Approximate values from a learned model for real and hypothetical materials

Formula	Symmetry	Case	Theory	Remark	Result
LaIr2/CdSe(0001) metal-semiconductor junction	-	-	ML-DFT (r2SCAN)	-	interface energy per unit area -0.44 J m⁻²
In0.3125Al0.4375Ga0.25N/In0.375Al0.625N on GaN(0001)	-	-	ML-HSE06+SOC	this method failed a lab check	electron barrier from In0.3125Al0.4375Ga0.25N into In0.375Al0.625N 0.03 eV
intermetallic Ir4Ga	No. 125	(Ga_Ir + Ir_Ga) defect complex, charge: 0	ML-DFT (r2SCAN)	-	formation energy of a pair of neighbouring anti-site defects 1.01 eV
I-42d ZnGeAs2(110) on P42/ncm AuI(001)	-	-	ML-r2SCAN+rVV10 with HSE06 band edges	-	hole barrier from ZnGeAs2 into AuI 0.22 eV
orthorhombic Ca2SiO4(110)/trigonal CaSb2O6(10-11) heterostructure	-	-	ML-r2SCAN+rVV10 with HSE06 band edges	-	hole barrier from Ca2SiO4 into CaSb2O6 1.13 eV
Sc4Cu6SbPd2	I4/m	-	ML-DFT (r2SCAN)	-	ħω_p 3.13 eV
a-B2Ca2O5/Ge heterojunction	-	-	ML-r2SCAN with hybrid band edges	a learned potential made the glass; this method failed a lab check	electron barrier from Ge into B2Ca2O5 3.41 eV
Ba3ZnCa2O9 (barium zinc calcium oxide)	No. 164	-	ML-r2SCAN+U	-	ħω_p 1.71 eV
GdYCo4B4	P4/mmm	(103) surface	ML-r2SCAN+rVV10	-	specific surface energy 2.39 J m⁻²
BaY2O4 (barium yttrium oxide)	No. 12	La_Ba defect, under the most favorable growth conditions for the defect	ML-r2SCAN+rVV10 with HSE06 band edges	further charges may be stable	midgap formation energy -1.48 eV
BaTi(AlO3)2	R-3c	-	ML-hybrid DFT (HSE06)	-	electronic contribution to the dielectric constant 3.20
PuF2Cl4	No. 12	-	ML-r2SCAN+rVV10	-	average electron effective mass 11.5 mₑ